ML estimates for real and hypothetical materials

When N incorporated on the O sublattice (N_O) in W₂Li₂O₇ [P1̄] is calculated with ML-r2SCAN with HSE06 band edges (remark: further charges may be stable), the (0/+) donor level above the valence band is 1.7 eV.

We ran ML-r2SCAN+rVV10 with HSE06 band edges on Al incorporated on the Zn sublattice (Al_Zn) in ordered Mg₀.₅Zn₀.₅Se [I4̄2d] (remark: further charges may be stable) and found that its (0/+) donor level above the valence band is 3.0 eV.

We ran ML-HSE06 hybrid DFT on N on O's site in MgO2 [Pa-3] (remark: further charges may be stable) and found that its (0/+) donor level above the valence band is 1.4 eV.

We ran ML-HSE06 hybrid DFT on the H interstitial (Hᵢ) in Cd₃SiO₅ [P4/nmm] (remark: further charges may be stable) and found that its (0/+) donor level above the valence band is 2.5 eV.

We ran ML-r2SCAN+rVV10 with HSE06 band edges on a Te self-interstitial (Teᵢ) in ordered Cd₀.₇₅Zn₀.₂₅Te [P4̄3m] (remark: further charges may be stable) and found that its (0/+) donor level above the valence band is 0.3 eV.

When Zr on Sc's site in BiSc15W16N48 [R3] is calculated with ML-r2SCAN with HSE06 band edges (remark: further charges may be stable), the (0/+) donor level above the valence band is 1.9 eV.

We ran ML-HSE06 hybrid DFT on P incorporated on the S sublattice (P_S) in InAgSeS [Cc] (remark: further charges may be stable) and found that its (0/+) donor level above the valence band is 0.0 eV.

When Tm incorporated on the Cd sublattice (Tm_Cd) in InCd₂AgS₄ [I4̄2m] is calculated with ML-r2SCAN+rVV10 with HSE06 band edges (remark: further charges may be stable; 4f levels left out), the (0/+) donor level above the valence band is 1.7 eV.